formula  space group  case  functional  remark  result
Cs₃CuSn₄  Pmmn  interstitial C atom (Cᵢ)  an ML model of the study of a defect (r2SCAN, against HSE06's band edges)  further charges may be stable  defect formation energy (DFE) with EF at the center of the band gap, under defect-favoring growth conditions 3.65 eV
palmierite-type barium orthovanadate  -  substitutional Si impurity at the vanadium site (Si_V), at the allowed chemical potentials that minimize its formation energy  ML-r2SCAN with HSE06 band edges  further charges may be stable  ΔHf (EF = E_VBM + Eg/2) 0.03 eV
Mg4CdTe5  I4/m  I on Te's site  an ML model of the study of a defect (r2SCAN, against HSE06's band edges)  further charges may be stable  defect formation energy (DFE) with EF at the center of the band gap, under defect-favoring growth conditions -0.19 eV
Ba₃RaSr₈C₈O₂₄F₈  P1  substitutional Cl impurity at the O site (ClO), at the allowed chemical potentials that minimize its formation energy  ML-r2SCAN with HSE06 band edges  further charges may be stable  ΔHf (EF = E_VBM + Eg/2) 2.93 eV
K₂HgSnS₄  I4̄2m  interstitial Cu atom (Cuᵢ), at the allowed chemical potentials that minimize its formation energy  ML-r2SCAN with HSE06 band edges  further charges may be stable  ΔHf (EF = E_VBM + Eg/2) 0.76 eV
Pb3Zn2O8  C2/m  interstitial Sc  an ML model of the study of a defect (r2SCAN, against HSE06's band edges)  further charges may be stable  defect formation energy (DFE) with EF at the center of the band gap, under defect-favoring growth conditions -0.22 eV
LiBaScS₃  Cmcm  interstitial Cu atom (Cuᵢ)  an ML model of the study of a defect (r2SCAN, against HSE06's band edges)  further charges may be stable  defect formation energy (DFE) with EF at the center of the band gap, under defect-favoring growth conditions 0.62 eV
Rb2TiP2  Ibam  interstitial P, in the growth that favours it most  ML-r2SCAN with HSE06 band edges  further charges may be stable  ΔHf (EF = E_VBM + Eg/2) 1.22 eV
NaLiGa₂Te₄  P4₁2₁2  native Li interstitial (Liᵢ), at the allowed chemical potentials that minimize its formation energy  ML-r2SCAN with HSE06 band edges  further charges may be stable  ΔHf (EF = E_VBM + Eg/2) 0.27 eV
Ba₃Hf₂Se₇  I4/mmm  native Se interstitial (Seᵢ), at the allowed chemical potentials that minimize its formation energy  ML-r2SCAN with HSE06 band edges  further charges may be stable  ΔHf (EF = E_VBM + Eg/2) 1.01 eV
gallium antimonide  P6₃mc  substitutional O impurity at the Sb site (OSb), at the allowed chemical potentials that minimize its formation energy  ML-r2SCAN+rVV10 with HSE06 band edges  further charges may be stable  ΔHf (EF = E_VBM + Eg/2) 2.54 eV
gallium phosphate  P3₁21  substitutional N impurity at the O site (NO), at the allowed chemical potentials that minimize its formation energy  ML-r2SCAN with HSE06 band edges  further charges may be stable  ΔHf (EF = E_VBM + Eg/2) 2.51 eV
lanthanum oxyorthosilicate  P2₁/c  substitutional Mg impurity at the La site (MgLa), at the allowed chemical potentials that minimize its formation energy  ML-r2SCAN with HSE06 band edges  further charges may be stable  ΔHf (EF = E_VBM + Eg/2) 0.75 eV
Rb₂LiPO₄  Cmc2₁  native O interstitial (Oᵢ)  an ML model of the study of a defect (r2SCAN, against HSE06's band edges)  further charges may be stable  defect formation energy (DFE) with EF at the center of the band gap, under defect-favoring growth conditions 2.48 eV
scheelite-type zirconium germanate  -  interstitial H atom (Hᵢ)  an ML model of the study of a defect (r2SCAN, against HSE06's band edges)  further charges may be stable  defect formation energy (DFE) with EF at the center of the band gap, under defect-favoring growth conditions 1.03 eV
Cd3SiO5  P4/nmm  Cl on O's site, in the growth that favours it most  ML-r2SCAN with HSE06 band edges  further charges may be stable  ΔHf (EF = E_VBM + Eg/2) -0.49 eV
KHg₂AlTe₄  I4̄2m  substitutional B impurity at the Te site (BTe), at the allowed chemical potentials that minimize its formation energy  ML-r2SCAN+rVV10 with HSE06 band edges  further charges may be stable  ΔHf (EF = E_VBM + Eg/2) 3.85 eV
half-Heusler GdNiBi  -  Bi-site vacancy (VBi), at the allowed chemical potentials that minimize its formation energy  ML-r2SCAN with HSE06 band edges  further charges may be stable  ΔHf (EF = E_VBM + Eg/2) 3.39 eV
Ge2SbAs3  Pbam  Ge on Sb's site, in the growth that favours it most  ML-r2SCAN with HSE06 band edges  further charges may be stable  ΔHf (EF = E_VBM + Eg/2) 0.41 eV
BaGe(PO₄)₂  C2/m  substitutional Na impurity at the Ba site (NaBa), at the allowed chemical potentials that minimize its formation energy  ML-r2SCAN with HSE06 band edges  further charges may be stable  ΔHf (EF = E_VBM + Eg/2) -0.30 eV
zirconia  Pca2₁  substitutional Nb impurity at the Zr site (NbZr)  an ML model of the study of a defect (r2SCAN, against HSE06's band edges)  further charges may be stable  defect formation energy (DFE) with EF at the center of the band gap, under defect-favoring growth conditions 0.10 eV
scandium vanadate  I4₁/a  substitutional Ni impurity at the Sc site (Ni_Sc)  an ML model of the study of a defect (r2SCAN, against HSE06's band edges)  further charges may be stable  defect formation energy (DFE) with EF at the center of the band gap, under defect-favoring growth conditions 1.31 eV
Ba₂GaO₃  P1  native O interstitial (Oᵢ)  an ML model of the study of a defect (r2SCAN, against HSE06's band edges)  further charges may be stable  defect formation energy (DFE) with EF at the center of the band gap, under defect-favoring growth conditions 0.24 eV
Ag₂CdSnS₄  I4̄2m  substitutional Pd impurity at the Ag site (PdAg), at the allowed chemical potentials that minimize its formation energy  ML-r2SCAN+rVV10 with HSE06 band edges  further charges may be stable  ΔHf (EF = E_VBM + Eg/2) 1.14 eV
CaSn₃Te₄  R3m  substitutional Sb impurity at the Sn site (SbSn), at the allowed chemical potentials that minimize its formation energy  ML-r2SCAN+rVV10 with HSE06 band edges  further charges may be stable  ΔHf (EF = E_VBM + Eg/2) 0.35 eV
La10Se19  P42/n  F on Se's site, in the growth that favours it most  ML-r2SCAN+rVV10 with HSE06 band edges  further charges may be stable  ΔHf (EF = E_VBM + Eg/2) 1.13 eV
cadmium indate  C2/m  substitutional Sn impurity at the In site (SnIn)  an ML model of the study of a defect (r2SCAN+rVV10, against HSE06's band edges)  further charges may be stable  defect formation energy (DFE) with EF at the center of the band gap, under defect-favoring growth conditions -1.42 eV
Sr2Zn2As3  C2/m  N on As's site, in the growth that favours it most  ML-r2SCAN with HSE06 band edges  further charges may be stable  ΔHf (EF = E_VBM + Eg/2) 2.35 eV
Cu₂HgSiTe₂S₂  C2  interstitial O atom (Oᵢ)  an ML model of the study of a defect (r2SCAN, against HSE06's band edges)  further charges may be stable  defect formation energy (DFE) with EF at the center of the band gap, under defect-favoring growth conditions 2.50 eV
YSnI5  C2/m  Al on Sn's site  an ML model of the study of a defect (r2SCAN+rVV10, against HSE06's band edges)  further charges may be stable  defect formation energy (DFE) with EF at the center of the band gap, under defect-favoring growth conditions 1.01 eV
Ca3SiO  R-3m  interstitial H  an ML model of the study of a defect (r2SCAN, against HSE06's band edges)  further charges may be stable  defect formation energy (DFE) with EF at the center of the band gap, under defect-favoring growth conditions 0.82 eV
BaTeS₃  Pnma  substitutional Se impurity at the Te site (SeTe), at the allowed chemical potentials that minimize its formation energy  ML-r2SCAN+rVV10 with HSE06 band edges  further charges may be stable  ΔHf (EF = E_VBM + Eg/2) 0.14 eV